Machine-learning estimates, not calculations

Q: What does ML-estimated HSE06 give for a vanadium interstitial paired with a substitutional As impurity at the O site in monoclinic zirconium oxide (remark: shallow levels aren't counted)?
A: The transition level ε(0/1-) measured from the VBM is 4.35 eV.

Task: estimate the surrogate HSE06 result for the Cᵢ–Sn_Ga center in wurtzite gallium(III) nitride.
Answer: pairing energy (positive = bound) for Sn_Ga• + Cᵢ• ⇌ (Sn_Ga-Cᵢ)•• -0.65 eV

Task: estimate the estimated HSE06 result for the Hᵢ–Ti_Hf center in ferroelectric orthorhombic hafnium dioxide.
Answer: pairing energy (positive = bound) for Ti_Hf′ + Hᵢ′ ⇌ (Ti_Hf-Hᵢ)′′ 0.03 eV

Task: estimate the estimated HSE06 result for the Liᵢ–F_Si center in 4H-carborundum.
Answer: pairing energy (positive = bound) for neutral defects 3.36 eV